Throughout this document, values are a machine-learned model's estimates of what the named functional would produce, not calculations or measurements. Some random noise has been added.

The estimated r2SCAN result for the relaxed work of separation (cost per unit area of detaching the film, with the impurity on the more favourable face) of the Sc(0001)/CrB-type VB(111) interface after the addition of 3.4e14 C atoms per square centimetre (remark: not checked against measurements) is 3.20 J/m².
The attachment energy (one extra neutral interstitial joining a neutral cluster, positive if bound) obtained with estimated HSE06 for Cu at an interstitial site bound to a vacancy whose nearest neighbours include three In in germanium is about 1.5 eV.
The estimated r2SCAN+rVV10 prediction for the interfacial work of separation (both surfaces relaxed, impurity retained by the one that binds it more strongly) of Pt(111) on Pt-ended PtCoO2(0001) (delafossite structure) with 10.4 H atoms per square nanometre between them (remark: this method has passed no lab check, and failed one on pairs that react) is 2.3 J/m².
For the nearest-neighbour pair of Si substituting for O and an extra Ti atom between lattice sites in BeO (P63mc), estimated HSE06 gives the binding energy (cost of moving the two defects far apart, all species neutral) as about 5.1 eV.
The relaxed separation energy per unit area obtained with estimated r2SCAN for Ti(0001) deposited over H at 1/4 monolayer coverage on Al-ended Ti2AlC(0001) (211 MAX structure) (remark: not checked against measurements) is 3.23 J/m2.
The estimated HSE06 prediction for the pair binding energy of the nearest-neighbour pair of the Nb interstitial and O at a site normally held by Te in ZnTe (remark: all defects neutral) is 1.81 eV.
Applied to a single H interstitial in the first coordination shell of the Ca-on-Si substitution in SiGe (F-43m), estimated HSE06 gives the pair binding energy (neutral charge states, negative if unbound) as 2.3 eV.
For the binding energy of the added interstitial for interstitial Cl added to a vacancy with two Al on neighbouring lattice sites in Si (Fd-3m) (remark: all defects neutral), the estimated HSE06 value is 4.55 eV.
Property: film-substrate work of separation (including relaxation, with the impurity remaining on the surface where it is more stable); system: the Ag(111)/SrO-ended SrTiO3(001) (cubic perovskite structure) junction incorporating F impurities at 1.4e15 cm⁻² (remark: not checked against measurements); estimated r2SCAN value: 1.4 J/m².
